# Properties predicted by machine learning (not first-principles results)

We ran ML-r2SCAN+rVV10 on amorphous zirconium strontium lanthanum oxynitride (Zr0.8Sr0.12La0.08O0.998N0.561) (remark: a learned potential made the glass) and found that its per-atom formation energy is -2.88 eV atom⁻¹.
When a Sn vacancy (V_Sn) in Ti2Pd2SnSi (#6) is calculated with ML-r2SCAN with HSE06 band edges (remark: further charges may be stable), the transition level ε(0/+1) measured from the VBM is 0.43 eV.